Estimates for ideal, clean interfaces

formula; functional; remark; result
rhombohedral perovskite CsGeI3(11-20) with a cubic Rb2Te(110) overlayer; estimated r2SCAN+rVV10; -; ideal work of separation (W_sep) 0.5 J/m^2
TaN(11-20) [P-6m2] with a cementite-type Cr3C(010) overlayer; estimated r2SCAN+rVV10; -; ideal work of separation (W_sep) 5 J/m^2
trigonal AgScSe2(10-12) with a B2 NdCd(111) overlayer; estimated r2SCAN+rVV10; this method failed a lab check: work of separation; ideal work of separation (W_sep) 1.6 J/m^2
Co(0001) on Ti2N(111) (anti-rutile structure); estimated r2SCAN+rVV10; this method has passed no lab check, and failed one on pairs that react; separation work 3.6 J/m^2
cubic PbSe(111) with a hexagonal YGa2(0001) overlayer; estimated r2SCAN+rVV10; this method failed a lab check: work of separation; ideal work of separation (W_sep) 2.2 J/m^2
rhombohedral MoS2(0001) with a rhombohedral Cs2O(0001) overlayer; estimated r2SCAN+rVV10; -; ideal work of separation (W_sep) 0.4 J/m^2
Pnma BaBr2(100) on Fm-3m CaTe(100); estimated r2SCAN+rVV10; -; ideal work of separation (W_sep) 0.4 J/m^2
orthorhombic SrBi2Ta2O9(100) with a pyrite CuS2(100) overlayer; estimated r2SCAN+rVV10; this method failed a lab check: work of separation; ideal work of separation (W_sep) 0.7 J/m^2
hexagonal LiPd(10-11) with a D019 Ti3Al(10-10) overlayer; estimated r2SCAN+rVV10; -; ideal work of separation (W_sep) 3.3 J/m^2
tetragonal FePt(001) with a delafossite PtCoO2(01-12) overlayer; estimated r2SCAN+rVV10; -; ideal work of separation (W_sep) 3.6 J/m^2
Fm-3m PrH2(110) on Ia-3 La2O3(110); estimated r2SCAN+rVV10; this method failed a lab check: work of separation; ideal work of separation (W_sep) 1.6 J/m^2
NaCl-type TbN(100) with a monoclinic MgWO4(110) overlayer; estimated r2SCAN+rVV10; -; ideal work of separation (W_sep) 1.3 J/m^2
cubic ScSe(100) with a monoclinic TiO(20-1) overlayer; estimated r2SCAN+rVV10; -; ideal work of separation (W_sep) 0.9 J/m^2
SiO2(001) [I-42d] with a body-centered cubic Ta(110) overlayer; estimated r2SCAN+rVV10; this method failed a lab check: work of separation; ideal work of separation (W_sep) 2.8 J/m^2
F-43m GaAs(100) on P4/nmm PrOBr(001); estimated r2SCAN+rVV10; -; ideal work of separation (W_sep) 0.4 J/m^2
cubic Sc3InN(110) with a cubic LaNi2(110) overlayer; estimated r2SCAN+rVV10; -; ideal work of separation (W_sep) 2.4 J/m^2
cubic PbF2(111) with an orthorhombic AlO2H(100) overlayer; estimated r2SCAN+rVV10; -; ideal work of separation (W_sep) 0.6 J/m^2
Al(001)/berlinite-structured AlPO4(10−12) interface; estimated r2SCAN+rVV10; this method failed a lab check: a work of adhesion's change between two substrates; separation work 0.7 J/m^2
D03 LaMg3(111) with a cubic ScAs(100) overlayer; estimated r2SCAN+rVV10; -; ideal work of separation (W_sep) 1.4 J/m^2
Fd-3m LiZn(111) on Fm-3m PbSe(111); estimated r2SCAN+rVV10; this method failed a lab check: work of separation; ideal work of separation (W_sep) 1.2 J/m^2
body-centered cubic Na(100) with a L12 TmIn3(100) overlayer; estimated r2SCAN+rVV10; -; ideal work of separation (W_sep) 1.1 J/m^2
tetragonal BaHI(001) with a tetragonal Zr9S2(001) overlayer; estimated r2SCAN+rVV10; this method failed a lab check: work of separation; ideal work of separation (W_sep) 0.6 J/m^2
cubic TlBr(110) with a cubic SiC2N4(110) overlayer; estimated r2SCAN+rVV10; -; ideal work of separation (W_sep) 0.2 J/m^2
P213 RhSi(110) on Pm-3m CsPbF3(100); estimated r2SCAN+rVV10; this method failed a lab check: work of separation; ideal work of separation (W_sep) 0.7 J/m^2